Estimates, from a fitted model

For each compound: ML-estimated modulus of compression [GPa]; ML-estimated shear modulus μ [GPa]; ML-estimated thermal conductivity k [W/(m K)]; ML-estimated Debye temperature [K]
Fe<sub>0.06</sub>NiSb<sub>1.94</sub>O<sub>4</sub>, 57 21.2 2.7 265
Ru0.9Ti0.1O2, 267 93 10 554
SiAsPd, 112 52 8 332
TeS<sub>3</sub>, 14.3 9.9 1.6 175
LaCoSb, 75 34.7 1.8 247
AsCrTeO<sub>6</sub> (P-31c, trigonal), 94 58 3.7 440
Os<sub>2</sub>N, 387 146 39 392
Al<sub>0.5</sub>Au<sub>0.5</sub>Sr<sub>2</sub>, 27.4 12.0 0.71 173
FeN<sub>2</sub>, 233 164 47 758
NaGe<sub>3</sub>, 39.5 20.6 13 267
Zn<sub>0.9</sub>Fe<sub>0.1</sub>Se, 62 26.0 4.1 261
SmZrBi, 72 33.2 8 193
B<sub>12</sub>W, 252 207 43 925
Bi2TeCl, 40.0 12.1 0.71 135
Lu<sub>2</sub>GaF<sub>9</sub>, 84 40.8 2.7 342
SeI<sub>4</sub>, 9.8 5.3 0.62 103
TaZn<sub>3</sub>, 137 80 53 372
Pd<sub>0.88</sub>W<sub>0.12</sub>, 212 70 27 303
I4/mmm LaFe2Pd2O, 121 43.5 9 259
H<sub>0.95</sub>PdF<sub>0.05</sub>, 143 37.1 29 298
SrTe<sub>2</sub>, 36.4 20.1 1.4 197
Li<sub>3</sub>SbS<sub>4</sub>, 30.7 13.0 3.7 292
LaAl<sub>20</sub>Ir<sub>2</sub>, 99 56 24 428
MoAs (P-6m2, hexagonal), 181 110 40 448